Machine-learning estimates, not calculations

| compound | method | remark | work of separation [J/m²] |
|---|---|---|---|
| CoB(001) [Pnma]/ThIr5(11-21) [P6/mmm] interface | ML-predicted r²SCAN+rVV10 | - | 4.8 |
| Cr(110) on rutile-structured SnO2(100) | ML-predicted r²SCAN+rVV10 | this method failed a lab check: a work of adhesion's change between two substrates | 3.97 |
| NbIr3(111) [Pm-3m]/Ba4Sb2O(101) [I4/mmm] interface | ML-predicted r²SCAN+rVV10 | this method failed a lab check: work of separation | 1.74 |
| F-43m YPtSb(110) on Ia-3 AgSbF6(110) | ML-predicted r²SCAN+rVV10 | - | 2.29 |